Calculated results with some random noise added

Q: What does approximate HSE06 give for yttrium on the aluminum site paired with a V_O vacancy in α-Al2O3?
A: The binding energy (attraction positive) for Y_Al(0) + v_O(-2) → Y_Al–v_O(-2) is 1.71 eV.

Q: What does approximate HSE06 give for a complex of silicon at a hafnium site and titanium replacing a hafnium atom in hafnon, HfSiO4?
A: The binding energy for Si_Hf(+1) + Ti_Hf(0) → Si_Hf–Ti_Hf(+1) is 0.22 eV.

Task: estimate the approximate HSE06 result for substitutional fluorine on the oxygen sublattice next to yttrium at a hafnium site in monoclinic HfO2.
Answer: complex binding energy for total charge 0 0.44 eV

Q: What does approximate HSE06 give for the first-neighbour pair formed by substitutional N on the C site and N at a site normally held by C in 3C-SiC?
A: The pair binding energy at total charge +2 is -0.81 eV.

Task: estimate the approximate HSE06 result for Al on Sn's site next to Zn on Sn's site in rutile SnO2.
Answer: fixed-charge binding energy for Al_Sn(-1) + Zn_Sn(-1) → Al_Sn–Zn_Sn(-2) 0.5 eV

Task: estimate the approximate HSE06 result for the C_O-Li_Ga complex in β-Ga2O3 (remark: C_O–Li_Ga(-2) has rearranged away from the named sites).
Answer: charge-conserving binding energy for C_O(0) + Li_Ga(-2) → C_O–Li_Ga(-2) -0.24 eV

Task: estimate the approximate HSE06 result for a Hf_Al substitution next to S on the N site in wurtzite AlN.
Answer: binding energy (positive if they attract) (Hf_Al(+1) + S_N(+1) → Hf_Al–S_N(+2)) -0.65 eV

Q: What does approximate HSE06 give for the Au_Si-C_Si pair in c-Si?
A: The complex binding energy with E_F at mid-gap is 0.79 eV.

Q: What does approximate HSE06 give for a complex of lithium on the zinc site and interstitial lithium in wurtzite ZnO [P63mc] (remark: a level of Li_Zn(0) may be missing; Li_Zn probably holds its hole too weakly here)?
A: The binding energy, neutral complex from neutral partners is 3.46 eV.

Q: What does approximate HSE06 give for Mg on Si's site next to S on O's site in α-quartz SiO2 [P3221] (remark: the host may rearrange around Mg_Si(0))?
A: The binding energy with pair and constituents neutral is 3.94 eV.

Q: What does approximate HSE06 give for the first-neighbour pair formed by the O vacancy and the H interstitial in anatase TiO2?
A: The stabilization energy of the pair in v_O(+2) + H_i(+1) → v_O–H_i(+3) is -0.58 eV.

Task: estimate the approximate HSE06 result for the N monovacancy next to the Si_N substitutional defect in β-Si3N4 [P63/m].
Answer: pair binding energy at total charge +3 0.13 eV

Task: estimate the approximate HSE06 result for Mg in place of one B atom paired with Mg substituting for B in cubic BN.
Answer: binding energy (positive if they attract) (Mg_B(0) + Mg_B(0) → Mg_B–Mg_B(0)) 0.7 eV

Task: estimate the approximate HSE06 result for substitutional fluorine on the tellurium sublattice next to a V_Cd vacancy in zinc-blende CdTe.
Answer: neutral complex dissociation energy 1.62 eV

Task: estimate the approximate HSE06 result for N on O's site next to Y on Ge's site in alpha-quartz GeO2 [P3121] (remark: N_O–Y_Ge(+3) can rearrange into a lower defect; N_O–Y_Ge(+3) may not be converged; N_O–Y_Ge can rearrange into a lower defect; a lower state of N_O–Y_Ge(+3) may be missing; the host may rearrange around N_O(+2); Y_Ge can rearrange into a lower defect; the host may rearrange around Y_Ge(+2); a lower state of Y_Ge(+2) may be missing).
Answer: binding energy (positive if they attract) (Fermi level at the host's own trapped hole's level) 1.99 eV

Q: What does approximate HSE06 give for a complex of Al in place of one La atom and a Sr_La substitution in A-type La2O3?
A: The binding energy associated with Al_La(0) + Sr_La(-1) → Al_La–Sr_La(-1) is 0.23 eV.